crystal	theory	remark	result
Bi0.5La0.5ScO3/SrHf0.25Zr0.75O3 heterojunction (substrate: SrHfO3(001))	an ML model of a dielectric-dependent hybrid with spin–orbit coupling	this method failed a lab check	valence band offset (La0.5Bi0.5ScO3 relative to SrZr0.75Hf0.25O3) 1.12 eV
PbSn0.25Hf0.75O3/KTaO3 heterojunction (substrate: PbHf0.75Sn0.25O3(001))	an ML model of a dielectric-dependent hybrid with spin–orbit coupling	this method failed a lab check	valence band offset (PbHf0.75Sn0.25O3 relative to KTaO3) 0.60 eV
β-Ga1.5Al0.5O3/β-Ga1.5In0.5O3 heterojunction (substrate: β-Ga2O3(010))	an ML model of a dielectric-dependent hybrid with spin–orbit coupling	this method failed a lab check	valence band offset (β-Al0.5Ga1.5O3 relative to β-In0.5Ga1.5O3) 0.02 eV
β-Ga0.5Al1.5O3/β-AlGaO3 heterojunction (substrate: β-Ga2O3(−201))	an ML model of a dielectric-dependent hybrid with spin–orbit coupling	this method failed a lab check	valence band offset (β-Al1.5Ga0.5O3 relative to β-AlGaO3) -0.18 eV
SrSn0.5Ti0.5O3/KNbO3 on La0.5Bi0.5ScO3(001)	an ML model of a dielectric-dependent hybrid with spin–orbit coupling	this method failed a lab check	valence band offset (SrSn0.5Ti0.5O3 relative to KNbO3) -0.40 eV
CaZrO3/SrSnO3 on Ca0.5Pb0.5SnO3(001)	an ML model of a dielectric-dependent hybrid with spin–orbit coupling	this method failed a lab check	valence band offset (CaZrO3 relative to SrSnO3) 0.23 eV
CaSnO3/YLuO3 heterojunction (substrate: Sr0.5Pb0.5SnO3(001))	an ML model of a dielectric-dependent hybrid with spin–orbit coupling	this method failed a lab check	valence band offset (CaSnO3 relative to YLuO3) -1.21 eV
NaSb0.75Ta0.25O3/SrZrO3 heterojunction (substrate: KTaO3(001))	an ML model of a dielectric-dependent hybrid with spin–orbit coupling	this method failed a lab check	valence band offset (NaTa0.25Sb0.75O3 relative to SrZrO3) -0.12 eV